trigonal LaHfNbO6 in P-31c by ML-r2SCAN (remark: without LO-TO splitting) → top optical phonon 734 cm-1
amorphous Nb74Zr26 by ML-r2SCAN (remark: a learned potential made the glass) → density 7.74 g/cm³
Cs2GeP4O13 in P-1, (10-2) surface by ML-r2SCAN → surface energy 0.35 J/m2
glassy Al-Zr-B-O-N (cation ratio Al:Zr:B = 63:24:13, N/(N+O) = 0.36) by ML-r2SCAN with HSE06's shift (remark: a learned potential made the glass; this method failed a lab check) → estimated Tauc gap 3.98 eV
largely disordered Ag3Ir/a-Al2O3 stack by ML-r2SCAN (remark: a learned potential made the glass; this method failed a lab check) → effective work function 4.49 eV
a-Mg0.9Y0.1O1.71B0.43/molybdenum diselenide monolayer by ML-r2SCAN with hybrid band edges (remark: a learned potential made the glass; this method failed a lab check) → electron barrier 2.90 eV
monoclinic PdS2O5 in C2/c by ML-r2SCAN → electronic permittivity by r2SCAN 3.79
rhombohedral Ni3InSnSe2 in R-3m by ML-r2SCAN+rVV10 → shear modulus 39.3 GPa